tin(100) coating on lithium gallate (100) / ML-r2SCAN+rVV10 with HSE06 band edges / electron barrier: 1.6 eV
hafnium(0001) coating on scandium phosphate (100) / ML-r2SCAN+rVV10 with HSE06 band edges / electron barrier: 1.7 eV
copper(001) coating on yttrium tantalate (010) / ML-r2SCAN+rVV10 with HSE06 band edges / electron barrier: 1.0 eV
gold(111) coating on rutile-type germanium dioxide (101) / ML-r2SCAN+rVV10 with HSE06 band edges / electron barrier: 0.6 eV
V(110) on MgWO4(010) (wolframite structure) / ML-r2SCAN+rVV10 with HSE06 band edges / electron barrier: 0.5 eV
lead(111) coating on calcium titanate (100) / ML-r2SCAN+rVV10 with HSE06 band edges / electron barrier: 0.2 eV
titanium nitride (001) coating on lanthanum aluminate (10−10) / ML-r2SCAN+rVV10 with HSE06 band edges / electron barrier: 0.9 eV
Pt3Sn(111) coating on lead(II) oxide (001) / ML-r2SCAN+rVV10 with HSE06 band edges / electron barrier: 0.9 eV